Estimates for ideal, clean interfaces

tetragonal YSi2(001) on top of PaAs(100) by estimated r2SCAN+rVV10 => interfacial work of separation 1.8 J m⁻²